# Neural-network predictions (not calculations)

According to ML-HSE06 on a learned potential's paths, migration of the S interstitial in NiZn3S4 in P-43m (path: the easiest) has a migration barrier Em of 0.60 eV.
According to ML-r2SCAN on a learned potential's paths, Ti migration by the vacancy mechanism in TiCr2Sn6 in C222 (path: the easiest) has a migration barrier Em of 1.74 eV.
At the ML-r2SCAN on a learned potential's paths level, Zn vacancy (V_Zn) diffusion in Ca2Au3Zn in Cm (path: the easiest) shows a migration barrier Em of 1.04 eV.
At the ML-r2SCAN on a learned potential's paths level, migration of the Sr interstitial in SrZrWO6 in C2/m (ion charge: 2, path: the easiest) shows a migration barrier Em of 0.90 eV.
According to ML-r2SCAN on a learned potential's paths, Na vacancy (V_Na) diffusion in NaNdP4O12 in P21/c (ion charge: 3, path: the easiest) has a migration barrier Em of 1.14 eV.
At the ML-r2SCAN on a learned potential's paths level, O vacancy (V_O) diffusion in Bi4TeSeO4 in P2/m (ion charge: -2, path: the easiest) shows a migration barrier Em of 0.42 eV.
According to ML-r2SCAN on a learned potential's paths, vanadium vacancy (Vac_V) diffusion in PdV2 in Fm-3m (path: the easiest) has a migration barrier Em of 0.74 eV.
According to ML-r2SCAN on a learned potential's paths, O migration by the vacancy mechanism in SrO in I4/m (charge: -2, path: the easiest) has a migration barrier Em of 1.02 eV.
According to ML-HSE06 on a learned potential's paths, H vacancy (V_H) diffusion in C8H9N3O3 in P21 (ion charge: 2, path: the easiest) has a migration barrier Em of 0.70 eV.
At the ML-r2SCAN on a learned potential's paths level, S migration by the vacancy mechanism in HfTi4S8 in R-3m (path: the easiest) shows a migration barrier Em of 1.80 eV.
According to ML-HSE06 on a learned potential's paths, Cs vacancy (V_Cs) diffusion in Cs2HfW3O12 in P4332 (ion charge: 3, path: the easiest) has a migration barrier Em of 1.26 eV.
At the ML-r2SCAN on a learned potential's paths level, Sr migration by the vacancy mechanism in Sr4TaV3O14 in P3m1 (charge: 3, path: the easiest) shows a migration barrier Em of 1.56 eV.
According to ML-r2SCAN on a learned potential's paths, migration of the Cu interstitial in HgCuVS3 in Cmcm (ion charge: 1, path: the easiest) has a migration barrier Em of 0.23 eV.
According to ML-r2SCAN+rVV10 on a learned potential's paths, S vacancy (V_S) diffusion in Zr5S6 in Pm (path: the easiest) has a migration barrier Em of 2.39 eV.
At the ML-HSE06 on a learned potential's paths level, Ac vacancy (V_Ac) diffusion in Ac6Si4O17 in P2/c (ion charge: 3, path: the easiest) shows a migration barrier Em of 1.94 eV.
According to ML-HSE06 on a learned potential's paths, S vacancy (V_S) diffusion in ZrS3 in P21/m (path: the easiest) has a migration barrier Em of 1.10 eV.
According to ML-HSE06 on a learned potential's paths, Rb migration by the vacancy mechanism in Rb4Ta3NbO12 in R3 (charge: 1, path: the easiest) has a migration barrier Em of 1.11 eV.
At the ML-HSE06 on a learned potential's paths level, N vacancy (V_N) diffusion in InAl3N4 in Cm (ion charge: -3, path: the easiest) shows a migration barrier Em of 2.27 eV.
At the ML-HSE06 on a learned potential's paths level, migration of the O interstitial in KCr(TeO3)2 in R3 (ion charge: -2, path: the easiest) shows a migration barrier Em of 0.90 eV.
At the ML-HSE06 on a learned potential's paths level, migration of the Hg interstitial in KHgIBr2 in P21/m (ion charge: 1, path: the easiest) shows a migration barrier Em of 0.37 eV.
According to ML-HSE06 on a learned potential's paths, O vacancy (Vac_O) diffusion in BaV4O9 in P2/c (ion charge: -2, path: the easiest) has a migration barrier Em of 0.64 eV.
According to ML-r2SCAN on a learned potential's paths, Tb vacancy (V_Tb) diffusion in TbPt2B2 in I4/mmm (path: the easiest) has a migration barrier Em of 3.37 eV.
According to ML-r2SCAN on a learned potential's paths, migration of the O interstitial in Ra3In2O6 in I4/mmm (ion charge: -2, path: the easiest) has a migration barrier Em of 0.97 eV.
At the ML-r2SCAN+rVV10 on a learned potential's paths level, Hg vacancy (V_Hg) diffusion in HfSi3Hg8Se16 in Pccm (ion charge: 3, path: the easiest) shows a migration barrier Em of 0.69 eV.